Estimates, from a fitted model

# ML-estimated fundamental band gap [eV]; ML-estimated melting temperature T_m [K]; ML-estimated atomic volume [Å³/atom]; ML-estimated bulk modulus B [GPa]; ML-estimated static dielectric constant
Co$_{0.82}$Ni$_{0.18}$TiO$_3$ = 2.21 1752 10.32 183 22.7
TiCo$_{0.9}$Ir$_{0.1}$Sb (No. 216) = 1.04 1713 17.02 142 29.0
KCa1.2Nb3Ni0.8O10 = 2.92 1768 12.94 111 32.5
Zn0.97Cd0.03S = 3.57 1832 20.0 76 8.3
Ca2Ta2CdSeO7 = 2.96 1676 14.25 115 25.4
Sr5(AlO3)3Cl = 5.48 2021 15.47 97 10.6
BeSnP$_{0.25}$As$_{1.75}$ = 1.16 1183 21.6 71 13.3
AgBr$_{0.95}$S$_{0.05}$ = 2.48 683 24.6 36.9 12.0